Estimates, from a fitted model

# ML-estimated static dielectric constant; ML-estimated melting point [K]
ZrCd2O4 19, 1894
Ga1.97Sn0.03O3 11, 1961
AgAl1.25Ga3.75S8 9, 1326
Ta2CrBiO8 53, 1837
Ca0.84Co0.16O 12, 2117
Ca2Nb4Cu3O15 24, 1769
Sr2Cr1.33Re0.67O6 24, 2019
La3V3Co4Sn2O20 14, 1549